Q: What does ML-r2SCAN+rVV10 with HSE06 band edges give for the InTaO4(110)/CsBr(110) heterointerface?
A: The band offset VBM(InTaO4) − VBM(CsBr) is -0.76 eV.

Task: estimate the ML-r2SCAN+rVV10 with HSE06 band edges result for the trigonal La2O3(0001)/MgMoO4(110) heterointerface.
Answer: band offset VBM(La2O3) − VBM(MgMoO4) 1.14 eV

Q: What does ML-r2SCAN+rVV10 with HSE06 band edges give for the ZnSe(110)/Cu2O(110) heterointerface?
A: The band offset VBM(ZnSe) − VBM(Cu2O) is -0.62 eV.

Q: What does ML-r2SCAN+rVV10 with HSE06 band edges give for the LiF(100)/CaCO3(0001) heterointerface?
A: The band offset VBM(LiF) − VBM(CaCO3) is -2.61 eV.

Task: estimate the ML-r2SCAN+rVV10 with HSE06 band edges result for the SrSiO3(10-1)/CdCl2(0001) heterointerface.
Answer: band offset VBM(SrSiO3) − VBM(CdCl2) 0.59 eV

Q: What does ML-r2SCAN+rVV10 with HSE06 band edges give for the LiI(100)/CaMg2Sb2(0001) heterointerface?
A: The band offset VBM(LiI) − VBM(CaMg2Sb2) is -2.65 eV.

Q: What does ML-r2SCAN+rVV10 with HSE06 band edges give for the NaCl(100)/MgSc2S4(100) heterointerface, coincidence cell 2?
A: The band offset VBM(NaCl) − VBM(MgSc2S4) is -1.37 eV.

Q: What does ML-r2SCAN+rVV10 with HSE06 band edges give for I41/a CaZnF4(001) on Pnma Cd2GeAs4(001)?
A: The band offset VBM(CaZnF4) − VBM(Cd2GeAs4) is -5.48 eV.

Q: What does ML-r2SCAN+rVV10 with HSE06 band edges give for I4/mmm SnF4(001) on C2/m Ga2O3(100)?
A: The band offset VBM(SnF4) − VBM(Ga2O3) is -4.08 eV.

Task: estimate the ML-r2SCAN+rVV10 with HSE06 band edges result for the GdTaO4(001)/Zn2SnO4(001) [spinel (100)] heterointerface (remark: 4f levels left out).
Answer: band offset VBM(GdTaO4) − VBM(Zn2SnO4) -0.97 eV

Q: What does ML-r2SCAN+rVV10 with HSE06 band edges give for the MgGeN2(010)/CaTe(100) heterointerface?
A: The band offset VBM(MgGeN2) − VBM(CaTe) is -1.78 eV.

Q: What does ML-r2SCAN+rVV10 with HSE06 band edges give for the Ge2ON2(100)/KBr(110) heterointerface?
A: The band offset VBM(Ge2ON2) − VBM(KBr) is -0.31 eV.

Q: What does ML-r2SCAN+rVV10 with HSE06 band edges give for the BiNbO4(010)/TiO2(100) (P42/mnm) heterointerface?
A: The band offset VBM(BiNbO4) − VBM(TiO2) is 1.71 eV.

Q: What does ML-r2SCAN+rVV10 with HSE06 band edges give for the cubic ZnS(110)/NaYS2(10-14) heterointerface?
A: The band offset VBM(ZnS) − VBM(NaYS2) is 0.34 eV.

Task: estimate the ML-r2SCAN+rVV10 with HSE06 band edges result for the CuAlS2(103)/Bi12GeO20(100) heterointerface.
Answer: band offset VBM(CuAlS2) − VBM(Bi12GeO20) 1.51 eV

Q: What does ML-r2SCAN+rVV10 with HSE06 band edges give for Pnma YCrO3(110) on I4/mmm OsAl2(101)?
A: The band offset VBM(YCrO3) − VBM(OsAl2) is -2.82 eV.

Q: What does ML-r2SCAN+rVV10 with HSE06 band edges give for the ZnSiN2(010)/SrTiO3(100) heterointerface?
A: The band offset VBM(ZnSiN2) − VBM(SrTiO3) is 0.74 eV.

Task: estimate the ML-r2SCAN+rVV10 with HSE06 band edges result for the trigonal SiO2(10-10)/CdZnTe2(100) [zincblende (110)] heterointerface.
Answer: band offset VBM(SiO2) − VBM(CdZnTe2) -3.58 eV

Q: What does ML-r2SCAN+rVV10 with HSE06 band edges give for the SrCu2O2(100)/HfO2(011) (Pbca) heterointerface?
A: The band offset VBM(SrCu2O2) − VBM(HfO2) is 1.97 eV.

Task: estimate the ML-r2SCAN+rVV10 with HSE06 band edges result for the NaRhO2(0001)/CuInSe2(101) heterointerface.
Answer: band offset VBM(NaRhO2) − VBM(CuInSe2) -0.40 eV

Q: What does ML-r2SCAN+rVV10 with HSE06 band edges give for the Cu2SiSe3(010)/PbI2(0001) [4H polytype] heterointerface?
A: The band offset VBM(Cu2SiSe3) − VBM(PbI2) is 1.03 eV.

Task: estimate the ML-r2SCAN+rVV10 with HSE06 band edges result for Fm-3m PbS(100) on I-42m Cu2ZnSiTe4(001).
Answer: band offset VBM(PbS) − VBM(Cu2ZnSiTe4) -0.29 eV

Q: What does ML-r2SCAN+rVV10 with HSE06 band edges give for the KMnF3(100)/CaMg2Sb2(0001) heterointerface?
A: The band offset VBM(KMnF3) − VBM(CaMg2Sb2) is -3.08 eV.

Task: estimate the ML-r2SCAN+rVV10 with HSE06 band edges result for Fm-3m NaF(100) on Fd-3m C(111).
Answer: band offset VBM(NaF) − VBM(C) -1.31 eV